# Approximate values from a learned model for materials that may not exist

Li$_{2}$ZnS$_{2}$ [#156] | ML-HSE06+D3 | static permittivity 10.5
C$_{8}$H$_{12}$N$_{8}$O$_{5}$ [#2] | ML-r2SCAN and r2SCAN+rVV10 | static permittivity 4.44
ScIn$_{9}$GaN$_{11}$ [#1] | ML-r²SCAN | static permittivity 13.0
Ba$_{2}$HfMn$_{6}$Ge$_{5}$O$_{26}$ [#71] | ML-r²SCAN | static permittivity 18.1
Cs$_{2}$Te$_{5}$ [#87] | ML-r2SCAN and r2SCAN+rVV10 | static permittivity 18.0
LaAgTeO [#166] | ML-r2SCAN and r2SCAN+rVV10 | static permittivity 18.0
MgZn$_{7}$Mo$_{9}$N$_{18}$ [#4] | ML-r²SCAN | static permittivity 21.9
C$_{21}$H$_{16}$O$_{2}$S [#1] | ML-r2SCANh | static permittivity 3.72
CaCo$_{2}$SnO$_{6}$ [#38] | ML-r2SCANh | static permittivity 9.8
Sr$_{5}$As$_{3}$F [#140] | ML-r2SCAN and r2SCAN+rVV10 | static permittivity 24.1
Na$_{2}$CeYTe$_{4}$ [#10] | ML-r2SCAN and r2SCAN+rVV10 | static permittivity 13.4
Cs$_{2}$PdO$_{2}$ [#71] | ML-r²SCAN | static permittivity 10.6
Ag3Sc2GaSe6 [C2] | ML-r2SCAN and r2SCAN+rVV10 | static permittivity 16.5
ErTi$_{2}$Mn$_{2}$Fe$_{5}$O$_{15}$ [#121] | ML-r2SCAN+U and HSE06 | static permittivity 30.2
CoCrF$_{6}$ [#148] | ML-r2SCAN+U and HSE06 | static permittivity 5.79
LiTl3F6 [Fm-3m] | ML-r²SCAN | static permittivity 24.6